Machine-learning estimates for possibly hypothetical materials (not simulated directly)

We ran ML-r2SCAN meta-GGA on Sr2InAgAl4 (Amm2) and found that its bare conduction-electron plasma energy Ep is 3.89 eV.

When tetragonal HfGe3H2C2O10 (P41212, #92) is calculated with ML-r²SCAN+rVV10 shifted to the HSE06 gap, the nc(589 nm) is 1.78.